Estimated by a model fitted to DFT

Formula, Functional, Remark, Result
Ce(111)/rock salt-structured MgO(110) stack, estimated r2SCAN+rVV10, this method failed a lab check: a work of adhesion's change between two substrates, ideal work of separation (W_sep) 2.26 J/m²
HoTl(111) on a Cu3Al(100) substrate, estimated r2SCAN+rVV10, -, separation work 2.29 J/m²